ML estimates for possibly hypothetical materials.

Mg₂SnNb₂O₉(10-14) surface [#167] by ML-r²SCAN -> ionization energy 7.16 eV
1L-Bi₂Te₃ contacted by TaC(100) by ML-r2SCAN+rVV10 -> unrelaxed W_sep 0.67 J/m²
amorphous Ge28Sb31Se41 by ML-r²SCAN (remark: a learned potential made the glass) -> εs 25.8
tetragonal TiAl(110) deposited on CsCl-type SmRh(100), coincidence cell 3 by ML-r2SCAN+rVV10 (remark: this method failed a lab check) -> work of separation per unit area 4.21 J/m²
CoLa₄Mg₂ [#166] by ML-r²SCAN -> bulk modulus K 31.0 GPa
La₅Zn₂Cu₃O₁₅(100) surface [#40], from the bulk band edges by ML-r²SCAN -> ionization energy 4.88 eV
AgAuSe₂ [#14] by ML-HSE06 -> estimated Eg 0.44 eV
La3SbO3 [C2/m], C on Sb's site by ML-r2SCAN with HSE06 band edges (remark: further charges may be stable) -> acceptor ionization energy (0/-) 0.09 eV
La3Mo4O16F [P-1], V on La's site by ML-HSE06 (remark: further charges may be stable) -> acceptor ionization energy (0/-) 3.68 eV
LaCu₄In [#187] by ML-r²SCAN -> estimated Eg 0.00 eV
SrSc2(SeO3)4 [P-1], Cl on O's site, in the growth that favours it most by ML-r2SCAN with HSE06 band edges (remark: further charges may be stable) -> formation energy ΔEf with the Fermi level at the center of the bandgap 1.92 eV
MgAs₂ [#98], substitutional Ge impurity at the As site (Ge_As) by ML-DD-RSH-CAM (remark: further charges may be stable) -> transition level ε(+/0) measured from the VBM 0.51 eV
C₁₂H₈GaI₂N₂ [#15] by ML-r2SCAN+rVV10 -> effective mass of electrons 6.1 m_0
BaCu₂SnSeS₃ [#1] by ML-r2SCAN and r2SCAN+rVV10 -> electronic contribution to the dielectric constant 6.78
amorphous SiO₂/HfO₂ with a mixed-oxide dipole layer (75% Pa, 25% Rb) by ML-r²SCAN (remark: a learned potential made the glass; this method failed a lab check; the HfO2 is largely crystalline) -> ΔVt -0.600 V
glassy Sb₉₄Al₆ by ML-r2SCAN+rVV10 (remark: a learned potential made the glass) -> formation energy E_f 0.07 eV atom⁻¹
Bi(0001) bonded to ZnAl₂O₄(001) (spinel type) by ML-r2SCAN+rVV10 (remark: this method failed a lab check) -> interface separation energy 0.36 J/m²
bilayer Cr3S4 by ML-r2SCAN+rVV10 (remark: this method failed a lab check) -> separation energy per unit area 0.366 J/m²
ordered Ba₀.₅Ca₀.₅Mg [#123] by ML-r²SCAN -> estimated Eg 0.00 eV
Sc₂TiZn₄Fe₂O₁₂ [#10] by ML-r2SCAN+U -> effective mass of a hole (m*h) 2.87 m_0
glassy Si₀.₆₆Ge₀.₃₄O₀.₈N₀.₈ by ML-r2SCAN+rVV10 (remark: a learned potential made the glass) -> mass density (ρ) 3.34 g/cm³
TbPrSn₃Ge₃ [#221] by ML-r²SCAN (remark: 4f levels left out) -> estimated Eg 0.00 eV
LiZnGaN2 [P21/c], (001) surface by ML-r²SCAN -> surface energy σ 1.12 J/m²
Sr₂Ca₂LaCdI₄O₄(100) surface [#2] by ML-r2SCAN+rVV10 -> surface energy σ 0.35 J/m²